{"compound": "TlCl2(111) surface", "space_group": "Pbca, #61", "method": "ML-r²SCAN+rVV10", "ionisation energy [eV]": 7.04}
{"compound": "FPd2(103) surface", "space_group": "I4/mmm, #139", "method": "ML-DFT-r2SCAN", "surface energy γ [J/m²]": 0.82}
{"compound": "hexagonal Mo2GaC(0001)/cubic InP(110), lattice match 2", "method": "ML-r²SCAN+rVV10", "remark": "this method failed a lab check", "work of separation W_sep [J/m²]": 3.11}
{"compound": "Sr6P2NCl3", "space_group": "C2/m, #12", "method": "ML-r²SCAN+rVV10", "ΔE_f [eV per atom]": -1.85}